Estimated by a model fitted to DFT

{"compound": "θ-Al2O3", "space_group": "C2/m", "system": "Sr on Al's site next to interstitial F", "method": "ML-predicted HSE06", "binding energy (positive if they attract) (Sr_Al(-1) + F_i(0) → Sr_Al–F_i(-1)) [eV]": 0.94}
{"compound": "3C-silicon carbide", "system": "Ag–Cr defect pair (AgC–CrSi)", "method": "ML-estimated HSE06", "remark": "shallow levels aren't counted", "transition level above valence band (-1/-2) [eV]": 2.07}
{"compound": "β-Ga2O3", "space_group": "C2/m", "system": "Sn on Ga's site next to interstitial N", "method": "ML-predicted HSE06", "remark": "shallow levels aren't counted", "transition level below conduction band (+1/0) [eV]": 1.97}
{"compound": "hafnium oxide (HfO2)", "space_group": "Pca21", "system": "I–vacancy defect pair (IO–VO)", "method": "ML-HSE06", "binding energy (positive if they attract) (I_O(+3) + v_O(+2) → I_O–v_O(+5)) [eV]": 0.24}